# Properties predicted by machine learning for real and hypothetical materials (not simulated directly)

With ML-r²SCAN, we obtain for Ca and Si on each other's sites in Ca3Si2O7 (Ima2) (charge: 0) an energy to exchange two nearby atoms of 4.39 eV. With ML-r²SCAN, we obtain for a single N ↔ H site swap in C13H10BrN3O2 (P-1) (charge: 0) an energy to exchange two nearby atoms of 0.56 eV. With ML-r²SCAN, we obtain for a single As ↔ Ni site swap in SrNi5As3 (Cmcm) (charge: 0) an energy to exchange two nearby atoms of 2.71 eV. Calculations on a single Ga ↔ Y site swap in YGG (yttrium gallium garnet) (charge: 0) with ML-r²SCAN yield an energy to exchange two nearby atoms of 2.80 eV. Calculations on a single Ti ↔ N site swap in LiTi6N8 (Fm-3m) (charge: 0) with ML-r²SCAN yield an energy to exchange two nearby atoms of 8.52 eV. Calculations on a single B ↔ W site swap in W2B3 (Imm2) (charge: 0) with ML-r²SCAN yield an energy to exchange two nearby atoms of 7.28 eV. Calculations on Fe and Nb on each other's sites in NbFe4Pd5 (P4/mmm) (charge: 0) with ML-r²SCAN yield an energy to exchange two nearby atoms of 0.15 eV. With ML-r²SCAN, we obtain for a single Ga ↔ Pt site swap in V6PtGa (Pm-3) (charge: 0) an energy to exchange two nearby atoms of 0.30 eV.